Rough figures, taken from calculations and perturbed at random

According to approximate DFT-HSE06, Mg(Si)-Ge(Si) in 4H-SiC [P6_3mc] has a transition level above valence band (+1/0) of 0.36 eV.

According to approximate DFT-r2SCAN, Ge-vacancy-assisted migration of Ge-site Zr in rutile GeO2 (q = -4) has a migration barrier (along [1 1 0]) of 3.37 eV.

At the approximate DFT-HSE06 level, Mg(Hf)-La(Hf) in monoclinic HfO2 [P2_1/c] (remark: the host may rearrange around La_Hf–Mg_Hf(+2); the host may rearrange around La_Hf–Mg_Hf(0)) shows a transition level above valence band (+2/0) of 0.77 eV.

According to approximate DFT-HSE06, N(S)-N(S) in 2H-WS2 (remark: N_S–N_S(-1) has its parts in two layers) has a binding energy (positive if they attract) (N_S(-1) + N_S(0) → N_S–N_S(-1)) of 0.02 eV.

At the approximate DFT-HSE06 level, Vac(O)-C(O) in monoclinic ZrO2 shows a binding energy (positive if they attract) (C_O(-2) + v_O(+1) → C_O–v_O(-1)) of 1.14 eV.

According to approximate DFT-HSE06, Zn on Cu's site next to interstitial H in Cu2O [Pn-3m] has a transition level above valence band (0/-1) of 2.33 eV.

According to approximate DFT-HSE06, La(Zr)-La(Zr) in zircon (ZrSiO4) has a transition level below conduction band (0/-1) of 6.06 eV.

At the approximate DFT-r2SCAN level, C(i) migration in hexagonal BN (q = -2) shows a migration barrier (within the (0 0 1) plane) of 0.74 eV.

According to approximate DFT-HSE06, C(i)-In(Si) in diamond cubic Si [Fd-3m] has a binding energy (positive if they attract) (In_Si(-1) + C_i(0) → In_Si–C_i(-1)) of 1.39 eV.

At the approximate DFT-HSE06 level, Vac(Al)-Sc(Al) in wurtzite AlN (remark: Sc_Al–v_Al can rearrange into a lower defect) shows a transition level above valence band (0/-1) of 2.26 eV.

At the approximate DFT-r2SCAN level, Zn migration by the interstitial mechanism in SiO2 [P3221] (α-quartz, charge 0) shows a migration barrier (along [0 0 1]) of 0.14 eV.

According to approximate DFT-HSE06, Cr(i) migration in tetragonal SrTiO3 (q = +2, unpaired electrons: 4) (remark: The search reached its limit of time before it had tried every likely hop, so a lower path is likelier than usual; The lowest form's or the saddle's largest moves, in the smaller cell and then in HSE06, add up to over 0.8 Å, so HSE06's value is less sure) has a migration barrier (in all three dimensions) of 1.93 eV.

At the approximate DFT-HSE06 level, Y(Hf)-Al(Hf) in ordered Hf0.5Zr0.5O2 [Pc] (ordered alloy) (remark: the host may rearrange around Al_Hf–Y_Hf(0)) shows a binding energy (positive if they attract) (Al_Hf(0) + Y_Hf(0) → Al_Hf–Y_Hf(0)) of 1.33 eV.

At the approximate DFT-HSE06 level, N on O's site next to interstitial H in cubic Sc2O3 [Ia-3] shows a binding energy (positive if they attract) (between neutral defects) of 4.99 eV.

According to approximate DFT-HSE06, Vac(O)-Zr(In) in bixbyite In2O3 has a binding energy (positive if they attract) (Zr_In(+1) + v_O(+2) → Zr_In–v_O(+3)) of -0.73 eV.

At the approximate DFT-HSE06 level, N(Se)-Li(Zn) in cubic ZnSe shows a binding energy (positive if they attract) (Li_Zn(-1) + N_Se(-1) → Li_Zn–N_Se(-2)) of -0.42 eV.

At the approximate DFT-HSE06 level, Ca(Ga)-Be(Ga) in wurtzite GaN (remark: the host may rearrange around Be_Ga–Ca_Ga(+1)) shows a transition level below conduction band (+1/0) of 2.89 eV.

At the approximate DFT-HSE06 level, Na(Ca)-Na(Ca) in CaF2 [Fm-3m] shows a transition level below conduction band (0/-1) of 8.56 eV.

According to approximate DFT-HSE06, H(i)-Vac(O) in InGaZnO4 [P2/m] (ordered alloy) has a binding energy (positive if they attract) (v_O(0) + H_i(+1) → v_O–H_i(+1)) of 0.93 eV.

At the approximate DFT-HSE06 level, C on Al's site next to C on O's site in alpha-Al2O3 [R-3c] (remark: C_Al–C_O(+5) may not be converged; the host may rearrange around C_Al–C_O(+5); C_O(+4) may not be converged; a level of C_Al–C_O may be missing) shows a binding energy (positive if they attract) (C_Al(+1) + C_O(+4) → C_Al–C_O(+5)) of 3.22 eV.

According to approximate DFT-HSE06, Si(La)-N(O) in hexagonal La2O3 [P-3m1] has a transition level above valence band (0/-2) of 4.66 eV.

According to approximate DFT-HSE06, Zr(Ga)-C(O) in β-Ga2O3 (remark: C_O–Zr_Ga(+5) has rearranged away from the named sites; C_O–Zr_Ga(+5) may not be converged; C_O–Zr_Ga(+4) has rearranged away from the named sites; C_O–Zr_Ga(+4) may not be converged) has a transition level above valence band (+5/+4) of 1.76 eV.

At the approximate DFT-HSE06 level, Y(Sn)-Ga(Sn) in alpha-SnO [P4/nmm] shows a binding energy (positive if they attract) (Fermi level at mid-gap) of 0.06 eV.

At the approximate DFT-r2SCAN level, Co(i) migration in wurtzite BeO (q = 0, unpaired electrons: 1) shows a migration barrier (within the (0 0 1) plane) of 1.1 eV.

According to approximate DFT-HSE06, P(Si)-As(Si) in zincblende Si0.5Ge0.5 [F-43m] (ordered alloy) (remark: As_Si–P_Si(+1) can rearrange into a lower defect; As_Si–P_Si can rearrange into a lower defect; P_Si(+1) can rearrange into a lower defect) has a binding energy (positive if they attract) (As_Si(+1) + P_Si(+1) + e⁻ → As_Si–P_Si(+1)) of 0.07 eV.

At the approximate DFT-HSE06 level, Vac(O)-Hf(Al) in rhombohedral LaAlO3 shows a transition level above valence band (+3/+2) of 3.15 eV.

According to approximate DFT-HSE06, Si(Al)-Si(Al) in zincblende AlAs [F-43m] has a binding energy (positive if they attract) (between neutral defects) of -0.03 eV.

At the approximate DFT-HSE06 level, Al(C)-Al(C) in cubic diamond (C) shows a binding energy (positive if they attract) (Al_C(0) + Al_C(0) → Al_C–Al_C(0)) of 2.75 eV.

According to approximate DFT-HSE06, N on O's site next to P on Si's site in HfSiO4 [I41/amd] has a binding energy (positive if they attract) (N_O(-1) + P_Si(+1) → N_O–P_Si(0)) of 1.15 eV.

At the approximate DFT-HSE06 level, F(O) in rutile TiO2 [P4_2/mnm] (remark: sensitive to the host's soft mode) shows a transition level above valence band (+1/0) of 3.28 eV.

According to approximate DFT-HSE06, Vac(Zn)-Ag(Zn) in wurtzite ZnO [P6_3mc] has a transition level above valence band (0/-1) of 0.97 eV.